Machine-learning estimates for real and hypothetical materials

AsTe glass (atomic ratio As:Te = 43:57)
functional: an ML model of a learned potential
density: 5.42 g/cm³